{"compound": "InSi2GeN5", "space_group": "Cc", "system": "(11-1) slab", "method": "ML-DFT (r2SCAN)", "E_vac − E_VBM [eV]": 5.54}
{"compound": "InB3As4", "space_group": "I-42m", "system": "(100) surface", "method": "ML-DFT (r2SCAN)", "E_vac − E_VBM [eV]": 5.06}
{"compound": "As2SeS2", "space_group": "R-3m", "system": "(0001) slab", "method": "ML-r²SCAN+rVV10", "E_vac − E_VBM [eV]": 5.83}
{"compound": "CaCoO2", "space_group": "Cmcm", "system": "(010) slab", "method": "ML-DFT (r2SCAN)", "E_vac − E_VBM [eV]": 2.68}
{"compound": "C8H7NO3S", "space_group": "P21/m", "system": "(001) slab", "method": "ML-r²SCAN+rVV10", "E_vac − E_VBM [eV]": 5.89}
{"compound": "In2Hf3O9", "space_group": "Pmm2", "system": "(101) slab", "method": "ML-DFT (r2SCAN)", "E_vac − E_VBM [eV]": 6.94}
{"compound": "Li2In2SiSe6", "space_group": "Cc", "system": "(11-1) slab", "method": "ML-DFT (r2SCAN)", "E_vac − E_VBM [eV]": 5.90}
{"compound": "Sr2MgSb2", "space_group": "P42/mcm", "system": "(102) slab", "method": "ML-DFT (r2SCAN)", "E_vac − E_VBM [eV]": 3.48}
{"compound": "BaRaSc4Se8", "space_group": "P63/mmc", "system": "(0001) slab", "method": "ML-DFT (r2SCAN)", "E_vac − E_VBM [eV]": 2.96}
{"compound": "NaCdAs", "space_group": "P63mc", "system": "(10-12) slab", "method": "ML-DFT (r2SCAN)", "E_vac − E_VBM [eV]": 3.75}
{"compound": "SrHfS3", "space_group": "R3c", "system": "(10-10) slab", "method": "ML-r²SCAN+rVV10", "E_vac − E_VBM [eV]": 5.86}
{"compound": "AgMg2AlSe4", "space_group": "I-42m", "system": "(101) slab", "method": "ML-r²SCAN+rVV10", "E_vac − E_VBM [eV]": 5.79}
{"compound": "ordered GeTe0.8Se0.2", "space_group": "C2", "system": "(021) slab", "method": "ML-r²SCAN+rVV10", "E_vac − E_VBM [eV]": 4.72}
{"compound": "MgAlAsTe", "space_group": "R3m", "system": "(11-20) slab", "method": "ML-r²SCAN+rVV10", "E_vac − E_VBM [eV]": 5.56}
{"compound": "ICl5", "space_group": "Cmc21", "system": "(100) slab", "method": "ML-r²SCAN+rVV10", "E_vac − E_VBM [eV]": 7.40}
{"compound": "LiCdInSe3", "space_group": "I-42d", "system": "(310) slab", "method": "ML-r²SCAN+rVV10", "E_vac − E_VBM [eV]": 5.94}
{"compound": "BaGeN2", "space_group": "Cmce", "system": "(110) surface", "method": "ML-DFT (r2SCAN)", "E_vac − E_VBM [eV]": 2.79}
{"compound": "CsKS", "space_group": "Pnma", "system": "(100) surface", "method": "ML-DFT (r2SCAN)", "E_vac − E_VBM [eV]": 2.48}
{"compound": "LiLaSiO4", "space_group": "Pnma", "system": "(101) slab", "method": "ML-DFT (r2SCAN)", "E_vac − E_VBM [eV]": 5.20}
{"compound": "MgNi7S16", "space_group": "R-3", "system": "(10-11) slab", "method": "ML-DFT (r2SCAN)", "E_vac − E_VBM [eV]": 5.17}
{"compound": "RaB2O4", "space_group": "C2/m", "system": "(001) slab", "method": "ML-r²SCAN+rVV10", "E_vac − E_VBM [eV]": 5.50}
{"compound": "Na2ZnBr4", "space_group": "Pnma", "system": "(100) slab", "method": "ML-DFT (r2SCAN)", "E_vac − E_VBM [eV]": 7.15}
{"compound": "ordered MgAl0.5InGa0.5Se4", "space_group": "P21/c", "system": "(001) slab", "method": "ML-DFT (r2SCAN)", "E_vac − E_VBM [eV]": 6.20}
{"compound": "MgNiTa4O12", "space_group": "Cmmm", "system": "(010) slab", "method": "ML-DFT (r2SCAN)", "E_vac − E_VBM [eV]": 7.24}